Surrogate-model predictions

ML-r2SCAN+rVV10 run on rhombohedral KSmS2(0001) on rhombohedral YOF(0001) finished: work of separation = 0.19 J/m²